VRu₆P₄ [P6̄m2]; ML-r²SCAN; resistivity at 300 K: 71 μΩ cm
amorphous Hf₀.₆₉La₀.₂₄Y₀.₀₇O₀.₈₆₆N₀.₆₅₃; ML-r2SCAN with HSE06's shift (remark: a learned potential made the glass; this method failed a lab check); estimated Tauc gap: 3.3 eV
amorphous Ga₃₅P₇Te₁₉Se₃₉; ML-r2SCAN+rVV10 (remark: a learned potential made the glass); formation energy: -0.4 eV/atom
ordered Rb₀.₅K₀.₅BeCl₃ [C2/c], (110) surface plane; ML-r2SCAN+rVV10; surface energy: 0.2 J/m²
In₀.₃₇₅Ga₀.₆₂₅As₀.₆₈₇₅Sb₀.₃₁₂₅/Hg₀.₃₁₂₅Cd₀.₅Mg₀.₁₈₇₅S₀.₈₇₅Se₀.₁₂₅ interface (substrate: InP(001)); ML-HSE06 + SOC (remark: this method failed a lab check); hole barrier from the first layer into the second: 1.5 eV
RaGeSi₃O₉ [Ama2], neutral oxygen vacancy (V_O), O-rich limit; ML-r²SCAN; formation energy: 4.6 eV
ScBiTe₃ [R3m]; ML-r2SCAN+rVV10; mean lattice thermal conductivity with one isotope of each element at 300 K by the Boltzmann equation in r2SCAN: 2.5 W/(m K)
film of cubic Pd(111) on trigonal Ag₂BaS₂(0001); ML-r2SCAN+rVV10 with HSE06 band edges (remark: this method failed a lab check); electron barrier: 0.7 eV
K₂PbO₂ [C2/c]; ML-r²SCAN (remark: without LO-TO splitting); highest zone-center phonon frequency: 493 cm⁻¹
C4H7ClN2Na2O4Se [Imma], C vacancy; ML-HSE06 (remark: further charges may be stable); transition level above valence band (0/-1): 1.6 eV
Y₂CrC₂ [C2/m]; ML-r²SCAN; formation energy: -0.4 eV per atom
Rh2As [Fm-3m], (111) surface; ML-RPBE; adsorption energy of S by RPBE: -0.5 eV
ZrIn₁₄Ag₁₄Te₈S₂₅ [C222]; ML-r²SCAN; mean lattice thermal conductivity with one isotope of each element at 300 K by the Boltzmann equation in r2SCAN: 0.7 W/(m K)
InGaO3 [P63/mmc], O migration by the vacancy mechanism, charge: -2, path: the easiest; ML-HSE06 on a learned potential's paths; migration barrier: 1.3 eV
P21/m MoTe2(001) on Pnma CaZrO3(010), fit 2; ML-r2SCAN+rVV10 (remark: this method failed a lab check); work of separation: 0.5 J/m²
Hf(101̄0)/ML MoS₂; ML-r2SCAN+rVV10; unrelaxed work of separation: 3.6 J/m²